Neural-network predictions for materials that may not exist:

Crystal	Space group	System	Theory	Result
hexagonal AlBiTeCl4	P-62m	-	ML-r2SCAN+rVV10 shifted to the HSE06 gap	refractive index at 589 nm (along c) 2.40
orthorhombic IrZrPtSc	Pnnm	-	ML-DFT-r2SCAN	interband ε2 (2 eV) 11.3
TlCu2Br2Cl	Cmcm	-	ML-r2SCAN+rVV10 and r2SCAN	electron polaron binding 45 meV
tetragonal AgYOS	P4/nmm	at 300 K	ML-DFT-r2SCAN	tunnelling percent of conductivity 12.9